| Formula | Symmetry | Case | Theory | Remark | Transition level ε(+1/0) measured from the VBM [eV] |
|---|---|---|---|---|---|
| CaAs2O6 | P-31m | N on O's site | ML-hybrid DFT (HSE06) | further charges may be stable | 1.20 |
| ZrO3 | P21/m | F_O | ML-hybrid DFT (HSE06) | further charges may be stable | 2.57 |
| potassium pyruvate (C3H3KO3) | P21/c | Li_i | ML-hybrid DFT (HSE06) | further charges may be stable | 4.20 |
| Be3WN4 | Pmn21 | v_W | ML-r²SCAN with HSE06 band edges | further charges may be stable | 2.51 |
| Cu6NbVTe8 | P-42m | Ag_i | ML-r²SCAN+rVV10 with HSE06 band edges | further charges may be stable | 0.81 |
| zirconia (ZrO2) | Pbca | Nb_Zr | ML-hybrid DFT (HSE06) | further charges may be stable | 3.79 |
| melilite-type Ba2ZnGe2O7 | - | Co_Zn | ML-hybrid DFT (HSE06) | further charges may be stable | 1.91 |
| MgTa2N4 | I-42d | O_N | ML-r²SCAN with HSE06 band edges | further charges may be stable | 2.26 |
| InSiTe3 | P-31m | F_Te | ML-r²SCAN+rVV10 with HSE06 band edges | further charges may be stable | 0.98 |
| ordered GaAs0.875P0.125 | F-43m | C_P | ML-DD-RSH-CAM | further charges may be stable | 0.01 |
| zinc thiogallate (ZnGa2S4) | I-4 | Tb_Zn | ML-hybrid DFT (HSE06) | further charges may be stable; 4f levels left out | 3.21 |
| aluminum telluride (Al2Te3) | I41md | Al_i | ML-r²SCAN+rVV10 with HSE06 band edges | further charges may be stable | 2.00 |
| LiInF4 | P2/c | F_i | ML-hybrid DFT (HSE06) | further charges may be stable | 1.18 |
| K4GeSe4 | P21 | Br on Se's site | ML-r²SCAN+rVV10 with HSE06 band edges | further charges may be stable | 1.70 |
| Y6Ti12Mn2PtS36 | C2/m | v_Ti | ML-r²SCAN+rVV10 with HSE06 band edges | further charges may be stable | 0.28 |
| Cd2OS | P-4m2 | O_i | ML-hybrid DFT (HSE06) | further charges may be stable | 0.67 |
| zinc orthotitanate (Zn2TiO4) | Pnma | O_i | ML-r²SCAN with HSE06 band edges | further charges may be stable | 0.98 |
| BeCdGe2P4 | I-4 | Li_Be | ML-hybrid DFT (HSE06) | further charges may be stable | 0.01 |
| Rb2AlGaS4 | P-1 | S on Al's site | ML-r²SCAN with HSE06 band edges | further charges may be stable | 1.22 |
| K2SrP4O12 | I-4 | Cl on O's site | ML-hybrid DFT (HSE06) | further charges may be stable | 4.60 |
| Rb2Pt(CN)4 | Imma | Te on N's site | ML-r²SCAN with HSE06 band edges | further charges may be stable | 1.97 |
| W2TiO5 | Pnma | vanadium on the titanium site | ML-r²SCAN with HSE06 band edges | further charges may be stable | 0.51 |
| La2PdInO6 | P21/c | La on Pd's site | ML-r²SCAN with HSE06 band edges | further charges may be stable | 0.79 |
| Tm2O3 | Ia-3 | O vacancy | ML-DFT (r2SCAN) | further charges may be stable; 4f levels left out | 4.02 |